Machine-learning estimates, not calculations

Within surrogate hybrid DFT (HSE06), a Cd–Y defect pair (Cd_Ga–Y_Ga) in gallium mononitride (remark: shallow levels aren't counted) is found to have a charge-state transition level (-1/0) referenced to the VBM of 0.5 eV.